Estimated by a model fitted to DFT

- P63/mcm Ti5Si3(10-10) on Pmmn Cu3Al(100): estimated r²SCAN+rVV10 work of separation 3.45 J/m²
- rhombohedral LiPb(10-11) deposited on orthorhombic W2C(010): estimated r²SCAN+rVV10 work of separation 2.62 J/m²
- rhombohedral Ni3C(10-14) deposited on cubic Ge(110): estimated r²SCAN+rVV10 (remark: this method failed a lab check: work of separation) work of separation 3.79 J/m²
- cubic ZnS(110) deposited on MoSi2-type OsAl2(101): estimated r²SCAN+rVV10 work of separation 1.68 J/m²
- tetragonal CuAu(101) deposited on hexagonal BeO(11-20): estimated r²SCAN+rVV10 (remark: this method failed a lab check: work of separation) work of separation 0.69 J/m²
- Al(001) in contact with Ta-terminated Ta2N(0001): estimated r²SCAN+rVV10 (remark: this method has passed no lab check, and failed one on pairs that react) work of separation 4.29 J/m²
- I-42d AgGaTe2(110) on Fm-3m MgS(100): estimated r²SCAN+rVV10 work of separation 0.23 J/m²
- orthorhombic BaGeO3(001) deposited on trigonal BaZnO2(10-10): estimated r²SCAN+rVV10 work of separation 1.16 J/m²
- P63/mmc Ru(10-11) on Pm-3n Nb3Ge(100): estimated r²SCAN+rVV10 work of separation 5.09 J/m²
- Pm-3m VIr3(111) on R-3m Ge4As2Te7(0001): estimated r²SCAN+rVV10 (remark: this method failed a lab check: work of separation) work of separation 1.84 J/m²
- cuprite Cu2O(110) deposited on rock-salt LiI(110): estimated r²SCAN+rVV10 work of separation 1.18 J/m²
- F-43m BP(110) on F-43m TmNiSb(110): estimated r²SCAN+rVV10 work of separation 2.25 J/m²
- Pm-3n V3Sb(111) on P4/nmm ZrS(001): estimated r²SCAN+rVV10 work of separation 2.26 J/m²
- trigonal V6C5(0001) deposited on rhombohedral BaSnF6(11-20): estimated r²SCAN+rVV10 (remark: this method failed a lab check: work of separation) work of separation 1.2 J/m²
- Ga(010) in contact with PtSi(111): estimated r²SCAN+rVV10 (remark: this method has passed no lab check, and failed one on pairs that react) work of separation 2.18 J/m²
- antiperovskite Ti3InN(100) deposited on rhombohedral CsICl2(11-20): estimated r²SCAN+rVV10 (remark: this method failed a lab check: work of separation) work of separation 1.42 J/m²
- antiperovskite Na3OCl(100) deposited on ferroelectric orthorhombic ZrO2(100): estimated r²SCAN+rVV10 work of separation 1.51 J/m²
- tetragonal Zr9S2(001) deposited on SiO2(001) (P41212): estimated r²SCAN+rVV10 (remark: this method failed a lab check: work of separation) work of separation 3.2 J/m²
- hexagonal Ho(10-10) deposited on cubic Ba3SnO(100): estimated r²SCAN+rVV10 work of separation 1.52 J/m²
- fcc Ag(110) deposited on zinc-blende ZnTe(110): estimated r²SCAN+rVV10 (remark: this method failed a lab check: work of separation) work of separation 0.82 J/m²
- Fm-3m Ir(111) on Fd-3m LiGa(100): estimated r²SCAN+rVV10 work of separation 3.37 J/m²
- hexagonal MoSe2(0001) deposited on tetragonal Cu2ZnGeSe4(001): estimated r²SCAN+rVV10 work of separation 0.38 J/m²
- cubic LaPb3(110) deposited on cubic SiC2N4(100): estimated r²SCAN+rVV10 (remark: this method failed a lab check: work of separation) work of separation 1.3 J/m²
- RuAl(110) on CoSi2(110) (fluorite structure): estimated r²SCAN+rVV10 (remark: this method has passed no lab check, and failed one on pairs that react) work of separation 4.24 J/m²